Machine-learning estimates (not first-principles results).

When W6CdBe6Mg2Ca7 (space group #47) is calculated with ML-r2SCAN+rVV10, the Young modulus is 81 GPa.